Compound & Method & Remark & Electron barrier [eV] \\
\hline
HfNi2Si2 on Si(111), with segregated Pd & ML-r²SCAN with HSE06 band edges & this method failed a lab check & 0.53 \\